Throughout this document, values are a machine-learned model's estimates of what the named functional would produce, not calculations or measurements. Some random noise has been added.

In ML-r2SCAN, the interfacial work of separation (both surfaces relaxed, impurity retained by the one that binds it more strongly) associated with an interface holding 0.19 ML of Cl between Cu(001) and C-ended tungsten carbide-type WC(0001) (remark: not checked against measurements) is 2.6 J/m².
System: the Mo(110)/rhombohedral perovskite-type LaAlO3(10-10) stack with B at a coverage of 0.25 ML between the layers (remark: this method failed a lab check: a work of adhesion's change between two substrates); functional: ML-r2SCAN+rVV10; interfacial work of separation: about 1.72 J/m².
As for Os(0001) bonded to B-ended NbB2(0001) (aluminium diboride structure) with an amount of F equivalent to 1/4 ML in between (remark: not checked against measurements), the work of separation (relaxed, with the impurity staying on whichever surface gives the lower energy) with ML-r2SCAN comes out at 0.8 J/m².
ML-r2SCAN predicts the work of adhesion (energy per area to part the interface into relaxed surfaces, leaving the impurity where the energy is lower) for Mg(0001) bonded to rock salt-type TiN(001) with 1.33 ML of O in between (remark: not checked against measurements) to be about 1.9 J/m2.
